crystal; space group; method; lowest plasma frequency [eV]
InRu2As2; P4/nmm; ML-DFT-r2SCAN; 2.29
Co2Te3; #71; ML-r2SCAN+rVV10; 1.62
Ru15Rh; #187; ML-DFT-r2SCAN; 6.82
AuMn4GeO2; #187; ML-DFT-r2SCAN; 1.30
Zn3AuIr4Ca2; #115; ML-DFT-r2SCAN; 2.11
CuTa8Se2; #115; ML-DFT-r2SCAN; 1.89
Si6AuSb; C2/m; ML-DFT-r2SCAN; 1.31
Au3Ni; #123; ML-DFT-r2SCAN; 4.63
Cu7In6Se11S3; #1; ML-DFT-r2SCAN; 1.42
Y2ScMnGeAu; #69; ML-DFT-r2SCAN; 1.44
Hf3SbCo4; #166; ML-DFT-r2SCAN; 2.49
MgY3; #12; ML-DFT-r2SCAN; 1.72
AuCu2GeTe4; #121; ML-r2SCAN+rVV10; 2.78
BaCaMg2Si2; P-3m1; ML-DFT-r2SCAN; 1.28
O5Ta5Ge6; #38; ML-DFT-r2SCAN; 0.99
La3Ni3Zn8; P-42m; ML-DFT-r2SCAN; 2.57
Ir3Hg5Al9La6Ba3; #44; ML-DFT-r2SCAN; 1.49
Ni5CaSi2; #71; ML-DFT-r2SCAN; 3.02
Ga3ZnAu4La2; #115; ML-DFT-r2SCAN; 3.28
Pd7Mn5Ti; #8; ML-DFT-r2SCAN; 1.99
GaPt2Sc; #63; ML-DFT-r2SCAN; 3.22
CaNi8SbPd14Ru; #1; ML-DFT-r2SCAN; 2.60
La3MgCo8; R3m; ML-DFT-r2SCAN; 1.86
SrI2LaAg4; #166; ML-DFT-r2SCAN; 1.39